Rough figures, taken from calculations and perturbed at random.

System: the H_i-Vac_O complex in ZnO; functional: approximate PBE0; complex binding energy ((Vac_O–H_i)^••• formed from Vac_O^•• + H_i^•, energy released on pairing): -0.8 eV.
The approximate HSE06 + spin-orbit coupling E_c(GaSb) - E_c(InAs0.375P0.4375Sb0.1875) for the junction between InAs0.375P0.4375Sb0.1875 and GaSb, strained to GaSb (001) is about 0.49 eV.
The complex binding energy (neutral pair from neutral constituents, energy released on pairing) obtained with approximate HSE06 for C on Al's site next to C on O's site in α-Al2O3 (R-3c) (remark: a level of C_Al–C_O may be missing) is 5.35 eV.
The entry for the F_i-F_i complex in bixbyite In2O3 (Ia-3) (remark: F_i–F_i(0) can rearrange into a lower defect; F_i–F_i can rearrange into a lower defect) records the approximate PBE0 (0/-1) defect level above the top of the valence band as about 1.57 eV.
Method: approximate r²SCAN+rVV10 with HSE06 band edges; property: n-type SBH; structure: the Ir2P(110)/c-BN(110) contact (remark: this method failed a lab check: a barrier's change between two metals on one substrate); value: 2.6 eV.
The approximate r2SCAN value of the E_m (3D) for vacancy-assisted diffusion of substitutional F on O sites in zircon-type ZrSiO4 (+3 charge state) (remark: The r2SCAN search in 324 sites also met a path whose top is at only about 2.3 eV) is 3.3 eV.
The value we adopt for the approximate r2SCAN segregation energy normalised per defect of a Σ7(123) grain boundary in Mo with S in hole 1 is -3.0 eV.
The table lists the approximate HSE06 complex binding energy (neutral pair from neutral constituents, energy released on pairing) for the F_i-P_N complex in GaN (remark: F_i can rearrange into a lower defect) as about 1.11 eV.
Turning to largely disordered HfIr on amorphous HfO2 with 2 O/nm² between them (remark: a learned potential made the glass), the approximate r2SCAN work of adhesion W_ad for rigid separation amounts to about 3.96 J/m2.
We report the approximate r²SCAN+rVV10 work of adhesion W_adh for rigid separation for the Y(0001)/ML Bi2Te3 junction (remark: the sheet didn't stay whole) as 3.54 J/m2.
Using approximate HSE06, we find that the metastable (-1/-2) defect level below the bottom of the conduction band for the Sr_Hf-Al_Hf complex in monoclinic HfO2 (remark: the host may rearrange around Al_Hf–Sr_Hf(-1)) is about 3.34 eV.
In the case of N migration by the vacancy mechanism in SiO2 (P3221, α-quartz, on O's site, paired with a vacancy of O, charge +1) (remark: r2SCAN's barrier changed by -0.33 eV from the smaller supercell to the larger, so it may not be converged in the cell's size; In r2SCAN a form with the empty site further from the guest, or the host further rearranged, lies up to 1.1 eV below the lowest compact form; The r2SCAN search in 72 sites also met a path whose top is at only about 3.4 eV), the E_m (3D) from approximate r2SCAN is about 4.11 eV.
